| Compound | Space group | System | Functional | Remark | Result |
|---|---|---|---|---|---|
| non-crystalline GaSiTe (atomic ratio Ga:Si:Te = 30:16:54) | - | - | an ML model of a learned potential | - | density 4.70 g/cm³ |
| MgPbSn3(001) | C2/m, monoclinic | - | ML-r2SCAN+rVV10 | - | work function 4.13 eV |
| C4H6BF4LiO2(021) | P212121, orthorhombic | from the bulk band edges | ML-r2SCAN+rVV10 | - | ionization potential 7.72 eV |
| non-crystalline Hf22.5Si6.3Al6.3La4.4O33.9N26.6 | - | - | ML-r2SCAN+rVV10 | a learned potential made the glass | Young's modulus 144 GPa |
| Ir(001) on a M′-fergusonite-structured YTaO4(010) substrate | - | - | ML-r2SCAN+rVV10 with HSE06 band edges | - | electron barrier 1.66 eV |
| InKSb4 | Fdd2, orthorhombic | - | ML-r2SCAN | - | bulk modulus 20.7 GPa |
| P63/mmc AlTi4N3(0001) on I41/a ZrGeO4(001) | - | - | ML-r2SCAN+rVV10 with HSE06 band edges | this method failed a lab check | electron barrier 1.07 eV |
| ZnCu2Ni9C3 | Pm-3m | - | ML-r2SCAN | - | energy of formation 0.05 eV per atom |